Learned estimates of DFT results for possibly hypothetical materials

crystal & symmetry & system & method & remark & result \\
\hline
Cd$_{3}$Te$_{2}$S & No. 9 & - & ML-HSE06 with spin-orbit coupling where it matters, over all directions & - & electron effective mass m* 0.125 m0 \\
K$_{6}$Si$_{41}$Ge$_{6}$ & No. 223 & - & ML-DFT (r2SCAN) & - & predicted bandgap 0.50 eV \\
Au$_{3}$Zn$_{2}$Sn$_{2}$ & No. 30 & - & ML-DFT (r2SCAN) & - & predicted bandgap 0.00 eV \\
Tm2Ni2O7 & C2 & - & ML-hybrid DFT (HSE06) & - & ion-clamped dielectric constant 7.29 \\
AgZn$_{4}$AuSi$_{4}$F$_{30}$ & No. 2 & - & ML-DFT (r2SCAN) & - & predicted bandgap 1.03 eV \\
Er$_{3}$Nb$_{2}$AsRh$_{2}$ & No. 123 & - & ML-DFT (r2SCAN) & - & formation enthalpy -0.74 eV/atom \\
Mg$_{2}$Ge & No. 225 & Mg vacancy (V$_{Mg}$) diffusion, ion charge: 2, path: the easiest & ML-r²SCAN on a learned potential's paths & - & E$_{m}$ 0.51 eV \\
2L-Sb$_{2}$PdSe$_{6}$ & - & - & ML-r²SCAN+rVV10 & this method failed a lab check & W$_{sep}$ 0.327 J/m² \\
Ti$_{9}$Ru$_{15}$Ge$_{8}$ & No. 38 & - & ML-DFT (r2SCAN) & - & bulk modulus B 238 GPa \\
Zn$_{0.0625}$Cd$_{0.9375}$S$_{0.0625}$Se$_{0.9375}$/Al$_{0.4375}$Ga$_{0.5625}$Sb heterojunction, (110) orientation, at the in-plane lattice constant of GaSb & - & - & ML-HSE06 + spin-orbit coupling & this method failed a lab check & conduction band lineup (Al$_{0.4375}$Ga$_{0.5625}$Sb measured from Zn$_{0.0625}$Cd$_{0.9375}$S$_{0.0625}$Se$_{0.9375}$) 1.10 eV \\
Cs$_{4}$ScCuTe$_{2}$Se$_{2}$ (001) surface & No. 10 & - & ML-DFT (r2SCAN) & - & surface energy γ 0.15 J/m² \\
CrCo6Sb11 & P4mm & - & ML-DFT (PBEsol) & - & bulk resistivity at room temperature 42.6 micro-ohm cm \\